Estimates, from a fitted model

For each compound: ML-estimated linear thermal expansion coefficient [10⁻⁶/K]; ML-estimated characteristic Debye temperature [kelvin]
Au<sub>2</sub>RhV<sub>5</sub> = 10.2, 330
Au2Ta = 9.9, 240
TmNa<sub>6</sub>O<sub>8</sub> = 27.2, 430
Rb3Ba2Al2H13 = 20.7, 270
Li<sub>2</sub>TiGe<sub>3</sub>Cu<sub>4</sub>Co<sub>2</sub> = 15.5, 370
tetragonal OsCl<sub>4</sub> (I4<sub>1</sub>/amd) = 25.9, 150
Nd3Si3O10F = 9.1, 480
In<sub>3</sub>P = 17.3, 190
CoRb<sub>2</sub>O<sub>2</sub> = 22.9, 200
Ir<sub>3</sub>C<sub>8</sub>S<sub>8</sub> = 13.4, 230
Pb<sub>2</sub>Al<sub>2</sub>O<sub>7</sub> = 6.2, 440
Ga<sub>0.9</sub>Sb<sub>1.1</sub>Te<sub>0.15</sub> = 8.4, 250
Hf2TeAs = 9.7, 280
CuGaSiSb<sub>4</sub> = 10.9, 250
V<sub>2</sub>CaP<sub>6</sub>O<sub>21</sub> = 11.2, 450
Pr2CoO4 (praseodymium cobalt oxide) = 12.3, 390
LaCr0.96Mg0.04O3 (Pnma) = 9.0, 530
Y<sub>2.7</sub>Eu<sub>0.3</sub>OsC<sub>4</sub> = 8.1, 410
VBr<sub>5</sub> = 33.1, 120
Mg<sub>2</sub>GeS<sub>4</sub> = 11.7, 370
Al0.92Sb0.08 = 19.2, 390
Cd<sub>1.9</sub>Hg<sub>0.1</sub>N<sub>0.65</sub>Sr<sub>0.27</sub> = 18.9, 220
Ir<sub>0.39</sub>Pd<sub>0.61</sub> = 9.2, 350
cubic RhZrSi (F-43m) = 9.0, 390